# Learned estimates of DFT results for materials that may not exist

We ran ML-r2SCAN with HSE06 band edges on ScSn2 on AlN(000-1) (remark: this method failed a lab check) and found that its n-type SBH is 1.99 eV.
We ran ML-r2SCAN with HSE06 band edges on a film of V3Rh on Si(001), with segregated As (remark: this method failed a lab check) and found that its n-type SBH is 0.50 eV.
When YRh2 on c-BN(001) is calculated with ML-r2SCAN with HSE06 band edges (remark: this method failed a lab check), the n-type SBH is 3.82 eV.
We ran ML-r2SCAN with HSE06 band edges on ZrB12 on β-Ga2O3(001) (remark: this method failed a lab check) and found that its n-type SBH is 0.14 eV.